Estimates for ideal, clean interfaces

## orthorhombic PtGe2(010) deposited on cubic VN(100)
ML-predicted r2SCAN+rVV10 results
interfacial work of separation: 1.63 J m⁻²

## tetragonal CoSn2(101) deposited on orthorhombic CrB(010)
ML-predicted r2SCAN+rVV10 results
interfacial work of separation: 3 J m⁻²